Estimates for ideal, clean interfaces

* CrO2(100) on top of MoP(10-11): estimated r2SCAN+rVV10 interfacial work of separation 2.51 J/m2
* α-W(110) on top of YPt3(100): estimated r2SCAN+rVV10 interfacial work of separation 5.22 J/m2
* FeAl3Si2(100) on top of TiC(100): estimated r2SCAN+rVV10 interfacial work of separation 2.18 J/m2
* ZrB2(0001) on top of rhombohedral LaAlO3(0001): estimated r2SCAN+rVV10 (remark: this method failed a lab check: work of separation) interfacial work of separation 1.69 J/m2
* Ta2B(001) on top of Pd(111): estimated r2SCAN+rVV10 interfacial work of separation 5.35 J/m2
* VSi-terminated A15-structured V3Si(001)/Mg(0001) interface: estimated r2SCAN+rVV10 (remark: this method has passed no lab check, and failed one on pairs that react) interfacial work of separation 2.2 J/m2
* Sc2O2S(0001) on top of Mg4Ta2O9(0001): estimated r2SCAN+rVV10 interfacial work of separation 0.7 J/m2
* anti-anatase-structured Mo2N(101)/Nb(110) interface: estimated r2SCAN+rVV10 (remark: this method has passed no lab check, and failed one on pairs that react) interfacial work of separation 4.69 J/m2
* TiAl(101) on top of TiRe(111): estimated r2SCAN+rVV10 interfacial work of separation 4.51 J/m2
* Al(100) on top of ScTe(10-10): estimated r2SCAN+rVV10 interfacial work of separation 0.57 J/m2
* HgI2(001) on top of SrZrN2(10-14): estimated r2SCAN+rVV10 interfacial work of separation 0.5 J/m2
* GaF3(01-12) on top of LaBO3(101): estimated r2SCAN+rVV10 interfacial work of separation 1.14 J/m2
* P-62m TaN(10-10) on F-43m AlSb(111)B: estimated r2SCAN+rVV10 (remark: this method failed a lab check: work of separation) interfacial work of separation 2.24 J/m2
* P4/mmm BaNb4O6(100) on P-3m1 Ag2F(10-10): estimated r2SCAN+rVV10 interfacial work of separation 2.4 J/m2
* AgMg(110) on SiO2(0001) (quartz structure): estimated r2SCAN+rVV10 (remark: this method failed a lab check: a work of adhesion's change between two substrates) interfacial work of separation 0.28 J/m2
* P4/nmm InBi(001) on Fm-3m KBr(100): estimated r2SCAN+rVV10 (remark: this method failed a lab check: work of separation) interfacial work of separation 0.25 J/m2
* Fm-3m Au(111) on Imma BaAg2(121): estimated r2SCAN+rVV10 interfacial work of separation 1.91 J/m2
* DyH2(111) on top of TaSb2(20-1): estimated r2SCAN+rVV10 interfacial work of separation 1.64 J/m2
* Co2Al9(101) on top of NdMg2(111): estimated r2SCAN+rVV10 interfacial work of separation 2.74 J/m2
* Ta2C(0001) on top of Al(111): estimated r2SCAN+rVV10 interfacial work of separation 4.05 J/m2
* CoSn2(101) on top of Co2B(101): estimated r2SCAN+rVV10 interfacial work of separation 2.94 J/m2
* I-42m Ag2BaGeS4(110) on C2/c LiTa3O8(110): estimated r2SCAN+rVV10 interfacial work of separation 0.59 J/m2
* V5Si3(100) on top of Ir(100): estimated r2SCAN+rVV10 interfacial work of separation 6.04 J/m2
* IrSi(011) on top of MgI2(0001): estimated r2SCAN+rVV10 (remark: this method failed a lab check: work of separation) interfacial work of separation 0.32 J/m2
* Pnma SrSnO3(001) on Pnma LaInO3(100): estimated r2SCAN+rVV10 interfacial work of separation 2.8 J/m2
* α-W(110) on top of ZrB2(10-11): estimated r2SCAN+rVV10 interfacial work of separation 4.8 J/m2
* RbLaO2(10-14) on top of Cu2ZnSnS4(100): estimated r2SCAN+rVV10 interfacial work of separation 0.68 J/m2
* I4/mmm ZrAl3(001) on Pnma SrNbO3(010): estimated r2SCAN+rVV10 interfacial work of separation 2.44 J/m2
* CsF(100) on top of PdP2O6(010): estimated r2SCAN+rVV10 interfacial work of separation 0.36 J/m2
* Pt5Se4(001) on top of TaTe4(110): estimated r2SCAN+rVV10 interfacial work of separation 0.56 J/m2
* C2/m CuAl(001) on Fm-3m NaBr(110): estimated r2SCAN+rVV10 (remark: this method failed a lab check: work of separation) interfacial work of separation 0.7 J/m2
* Ti2C(100) on top of Rh2S3(100): estimated r2SCAN+rVV10 (remark: this method failed a lab check: work of separation) interfacial work of separation 3.48 J/m2